Learned estimates of DFT results for known or invented materials (not calculations):

At the ML-r2SCAN level, Ge1 Hg1 Li2 S1 Se3 [Cm, no. 8] shows a hole effective mass mh* of 0.87 m_e.